Estimates for ideal, clean interfaces

Task: estimate the surrogate r²SCAN+rVV10 result for Sc2C(0001)/Ba3MgNb2O9(01-11) (remark: this method failed a lab check: work of separation).
Answer: work of separation (WoS) 2.52 J/m²

Task: estimate the surrogate r²SCAN+rVV10 result for Cu3Au(110)/Cu3Sn(100).
Answer: work of separation (WoS) 2.47 J/m²

Q: What does surrogate r²SCAN+rVV10 give for TiSe2(0001)/KN3(001) (remark: this method failed a lab check: work of separation)?
A: The work of separation (WoS) is 0.17 J/m².

Q: What does surrogate r²SCAN+rVV10 give for V2AlC(0001)/SmRh(110)?
A: The work of separation (WoS) is 3.66 J/m².

Q: What does surrogate r²SCAN+rVV10 give for MoSe2(0001)/RbBr(100)?
A: The work of separation (WoS) is 0.24 J/m².

Q: What does surrogate r²SCAN+rVV10 give for ZnFe2O4(110)/K2S(110)?
A: The work of separation (WoS) is 0.99 J/m².

Task: estimate the surrogate r²SCAN+rVV10 result for Pm-3m Ba3SnO(100) on I4/m Hf5Te4(100).
Answer: work of separation (WoS) 0.9 J/m²

Task: estimate the surrogate r²SCAN+rVV10 result for Nb4O5(100)/RuAl(110).
Answer: work of separation (WoS) 3.66 J/m²

Task: estimate the surrogate r²SCAN+rVV10 result for ZrRh3(100)/Sr3Ti2O7(001) (remark: this method failed a lab check: work of separation).
Answer: work of separation (WoS) 2.25 J/m²

Task: estimate the surrogate r²SCAN+rVV10 result for LuRh2(100)/NdTe(100).
Answer: work of separation (WoS) 2.17 J/m²

Q: What does surrogate r²SCAN+rVV10 give for Pnma LaGaO3(100) on F-43m DyNiSb(110)?
A: The work of separation (WoS) is 1.46 J/m².

Task: estimate the surrogate r²SCAN+rVV10 result for Fd-3m LaMg2(111) on Fm-3m NdSb(100).
Answer: work of separation (WoS) 1.28 J/m²

Q: What does surrogate r²SCAN+rVV10 give for Ag(110)/AgAlS2(101) (remark: this method failed a lab check: work of separation)?
A: The work of separation (WoS) is 1.22 J/m².

Q: What does surrogate r²SCAN+rVV10 give for P4/mmm NbRu(101) on F-43m BN(110) (remark: this method failed a lab check: work of separation)?
A: The work of separation (WoS) is 2.77 J/m².

Q: What does surrogate r²SCAN+rVV10 give for NdS(100)/cubic CdS(110) (remark: this method failed a lab check: work of separation)?
A: The work of separation (WoS) is 1.01 J/m².

Q: What does surrogate r²SCAN+rVV10 give for HfTe3(001)/PdCoO2(01-12)?
A: The work of separation (WoS) is 0.87 J/m².